Estimates, from a fitted model

For each compound: ML-estimated lattice parameter [Å]; ML-estimated thermal conductivity [W/(m K)]
Ca3Co1.71Ni0.29O6 [R-3c] is 9.00 2.49
Al0.9Zn0.1 [Fm-3m] is 8.14 106
Au3Ga [P4/mbm] is 6.60 27.5
TiSn3 [Pm-3m] is 4.661 21.3
EuCu0.4K1.6GeS4 [P3121] is 8.37 1.10
Cs3PS3 [P213] is 12.11 0.56
Li16Sb2F8O [R-3] is 5.711 2.45
AuMo2Ga [P4/mmm] is 4.374 15.3
Gd0.4La1.6Cu7 [P63/mmc] is 5.862 19.1
CuCa2O2F2 [I4/mmm] is 3.742 5.8
Zr5Ge2.1Ru0.9 [P63/mcm] is 8.08 7.4
Pd1.0125Mn0.8775Co0.0975Te1.0125 [F-43m] is 7.31 1.50
Sn2Ir2Ba [I4/mmm] is 4.511 16.0
Cu0.6Mg0.4 [Fm-3m] is 6.51 123
As4H4INS6 [P6/mmm] is 7.67 1.28
Ce3Ga2Ni2O3 [I4/mmm] is 4.292 3.74